Surrogate-model predictions

Within ML-r2SCAN+rVV10, Cr3Si(111) deposited on WSe2(0001) (remark: this method failed a lab check: work of separation) is found to have a work of separation (WoS) of 1.33 J/m2. Within ML-r2SCAN+rVV10, Im-3m Cr(110) on F-43m TiPtGe(110) (remark: this method failed a lab check: work of separation) is found to have a work of separation (WoS) of 4.02 J/m2. SiGe(110) deposited on SrS(100) was studied in ML-r2SCAN+rVV10, where its work of separation (WoS) equals 0.5 J/m2. Cr5B3(112) deposited on Hf(10-10) was studied in ML-r2SCAN+rVV10, where its work of separation (WoS) equals 4.96 J/m2. Pt6Si5(001) deposited on CsAgO(110) was studied in ML-r2SCAN+rVV10 (remark: this method failed a lab check: work of separation), where its work of separation (WoS) equals 0.77 J/m2. Y2C(0001) deposited on LiO(10-10) was studied in ML-r2SCAN+rVV10 (remark: this method failed a lab check: work of separation), where its work of separation (WoS) equals 5.56 J/m2. Within ML-r2SCAN+rVV10, LaTe(100) deposited on LaRu2(110) is found to have a work of separation (WoS) of 2 J/m2. Zr9S2(001) deposited on Nb2B3(010) was studied in ML-r2SCAN+rVV10, where its work of separation (WoS) equals 4.06 J/m2. the Mo5Si3(101)/Ba(110) interface was studied in ML-r2SCAN+rVV10 (remark: this method has passed no lab check, and failed one on pairs that react), where its interfacial cleavage energy equals 2.1 J/m2. the BaF2(110)/Be(0001) interface was studied in ML-r2SCAN+rVV10 (remark: this method failed a lab check: a work of adhesion's change between two substrates), where its interfacial cleavage energy equals 0.28 J/m2. Within ML-r2SCAN+rVV10, I4/m Ti5Te4(100) on Cmcm MgTi2O5(001) (remark: this method failed a lab check: work of separation) is found to have a work of separation (WoS) of 0.88 J/m2. Mo2B(211) deposited on BiOI(001) was studied in ML-r2SCAN+rVV10 (remark: this method failed a lab check: work of separation), where its work of separation (WoS) equals 0.75 J/m2. InTe(111) deposited on Pd4Se(001) was studied in ML-r2SCAN+rVV10, where its work of separation (WoS) equals 2.6 J/m2. Within ML-r2SCAN+rVV10, Pnma SrNbO3(010) on I41/a BaWO4(001) (remark: this method failed a lab check: work of separation) is found to have a work of separation (WoS) of 1.56 J/m2. the MoB2(01−12)/Cu(001) interface was studied in ML-r2SCAN+rVV10 (remark: this method has passed no lab check, and failed one on pairs that react), where its interfacial cleavage energy equals 3.38 J/m2. Within ML-r2SCAN+rVV10, Ta2C(0001) deposited on B6O(01-12) (remark: this method failed a lab check: work of separation) is found to have a work of separation (WoS) of 4.24 J/m2. the NbC(001)/Au(111) interface was studied in ML-r2SCAN+rVV10 (remark: this method has passed no lab check, and failed one on pairs that react), where its interfacial cleavage energy equals 1.7 J/m2. MnF2(100) deposited on ferroelectric orthorhombic HfO2(100) was studied in ML-r2SCAN+rVV10, where its work of separation (WoS) equals 1.39 J/m2. Within ML-r2SCAN+rVV10, CaMoO4(101) deposited on Li3Sb(100) is found to have a work of separation (WoS) of 1.39 J/m2. Sr2Ru3O10(100) deposited on YGe(001) was studied in ML-r2SCAN+rVV10, where its work of separation (WoS) equals 2.97 J/m2. SiTe2(0001) deposited on LaVO4(010) was studied in ML-r2SCAN+rVV10 (remark: this method failed a lab check: work of separation), where its work of separation (WoS) equals 0.24 J/m2. Mo(110) deposited on Zr2N2S(0001) was studied in ML-r2SCAN+rVV10 (remark: this method failed a lab check: work of separation), where its work of separation (WoS) equals 3.12 J/m2. Ge(100) deposited on LaOF(001) was studied in ML-r2SCAN+rVV10, where its work of separation (WoS) equals 0.89 J/m2. MgO(100) deposited on BiSe2(100) was studied in ML-r2SCAN+rVV10, where its work of separation (WoS) equals 0.42 J/m2.